Within ML-DFT-r2SCAN, ReMo5PS7 in Cmmm, No. 65 is found to have a bulk modulus K of 61 GPa.

Within ML-r2SCAN+rVV10, the ML SnS/Ru(10-11) interface is found to have an unrelaxed separation energy per unit area of 3.18 J/m².

Within ML-DFT-r2SCAN, AgZn2Mg2Br9 in P3_221, No. 154 is found to have an ε_elec from r2SCAN of 3.36.

Within ML-DFT-r2SCAN, Ca4CrN4 in Pnma is found to have a ΔHf of -1.07 eV atom⁻¹.